## NbO6SbSr (P-31c)
ML-r2SCAN meta-GGA results
lattice contribution to the thermal conductivity at 300 K (directional average, single isotope per element, r2SCAN + BTE): 5 W/(m·K)